Approximate values from a learned model for possibly hypothetical materials (not calculations):

According to ML-r2SCAN, ZnMgTe2 [P3m1] has a Debye temperature from the mean phonon frequency of 271 K.
At the ML-r2SCAN+U+rVV10 level, Fe2GaCrO6 [R3] shows a Debye temperature from the mean phonon frequency of 731 K.
According to ML-r2SCAN+rVV10, Ru2Rb4OCl10 [I4/mmm] has a Debye temperature from the mean phonon frequency of 344 K.
According to ML-r2SCAN, HoSe2 [P2_1/c] has a Debye temperature from the mean phonon frequency of 243 K.
At the ML-r2SCAN+U level, Ca2Ti3O8 [P-1] shows a Debye temperature from the mean phonon frequency of 713 K.
According to ML-r2SCAN+U, InMn2O4 [Fd-3m] has a Debye temperature from the mean phonon frequency of 610 K.
According to ML-r2SCAN, Pd2Ti [Fddd] has a Debye temperature from the mean phonon frequency of 299 K.
At the ML-r2SCAN+rVV10 level, Ba3W2O6F2 [C2/m] shows a Debye temperature from the mean phonon frequency of 523 K.
According to ML-r2SCAN, CuInCr4Se2S6 [P-3m1] has a Debye temperature from the mean phonon frequency of 415 K.
According to ML-r2SCAN+rVV10, MgTeAs2 [I-42d] has a Debye temperature from the mean phonon frequency of 308 K.
At the ML-r2SCAN+rVV10 level, SrZr3Nb3In3Se12 [R-3m] shows a Debye temperature from the mean phonon frequency of 269 K.
At the ML-r2SCAN+rVV10 level, K2TcI6 [P21/c] shows a Debye temperature from the mean phonon frequency of 168 K.
According to ML-r2SCAN, PdCd3Y3F17 [P-1] has a Debye temperature from the mean phonon frequency of 470 K.
According to ML-r2SCAN+rVV10, ScGa7Sb4Se24 [C2/m] has a Debye temperature from the mean phonon frequency of 277 K.
According to ML-r2SCAN, CrNaP2S6 [Fdd2] has a Debye temperature from the mean phonon frequency of 508 K.
According to ML-r2SCAN+rVV10, MnBiO2Cl [Pnma] has a Debye temperature from the mean phonon frequency of 468 K.